Q: What does ML-r²SCAN+rVV10 give for a dilute Ti solute in Sb (space group R-3m, no. 166)?
A: The heat of solution from its element is 0.70 eV.

Task: estimate the ML-r²SCAN+rVV10 with HSE06 band edges result for P(S) in Rb2S2 (rubidium sulfide) (space group P-62m, no. 189) (defect formation energy minimized over growth conditions) (remark: further charges may be stable).
Answer: formation energy with Fermi level in mid gap 2.85 eV

Task: estimate the ML-r2SCAN result for a-Fe–Ni–Si–P (67 at.% Fe, 9 at.% Ni, 10 at.% Si and 14 at.% P) (remark: a learned potential made the glass).
Answer: density 7.07 g/cm³

Task: estimate the ML-r²SCAN+rVV10 result for melt-quenched amorphous Si-Nb-Y-O-N (cation ratio Si:Nb:Y = 58:30:12, N/(N+O) = 0.18) (remark: a learned potential made the glass).
Answer: density 3.59 g/cm³

Task: estimate the ML-r²SCAN+rVV10 result for bilayer CdI2O6 (remark: this method failed a lab check).
Answer: work of separation 0.789 J/m²

Task: estimate the ML-r2SCAN result for Hf2CrZn (space group P4/mmm).
Answer: shear modulus 54 GPa

Task: estimate the ML-r2SCAN result for amorphous As oxynitride with 20% N (remark: a learned potential made the glass).
Answer: formation energy -1.47 eV/atom

Task: estimate the ML-r2SCAN result for the (110) surface of NaCa7 (space group Fm-3m).
Answer: surface energy 0.48 J/m²

Q: What does ML-HSE06 with spin–orbit coupling give for In0.125Al0.3125Ga0.5625As/Si0.96875Sn0.03125 on Si0.625Ge0.375(110) (remark: this method failed a lab check)?
A: The electron barrier from the first layer into the second is -0.37 eV.

Q: What does ML-r²SCAN+rVV10 with HSE06 band edges give for P-3m1 Sm2O2S(01-11) on P4mm BaTiO3(110) (remark: 4f levels left out)?
A: The valence offset (film less substrate) is 1.41 eV.

Task: estimate the ML-r2SCAN result for amorphous Y71Al20Ta9 oxide (remark: a learned potential made the glass).
Answer: static dielectric constant 17.3

Task: estimate the ML-r²SCAN+rVV10 with HSE06 band edges result for Bi on As's site in Ca6Bi2AsP (space group P21/c) (remark: further charges may be stable).
Answer: transition level above valence band (+1/0) 0.14 eV